compound; symmetry; case; functional; remark; result
Li2MoS4; P-42m; point defect V_S; ML-r2SCAN+rVV10 with HSE06 band edges; further charges may be stable; transition level ε(1+/0) measured from the VBM 1.0 eV
interface of KSbO3 with Pb0.5Sr0.5TiO3 (substrate: PbZr0.25Ge0.75O3(001)); -; -; an ML model of a dielectric-dependent hybrid+SOC; this method failed a lab check; band offset VBM(first layer) − VBM(second layer) -1.5 eV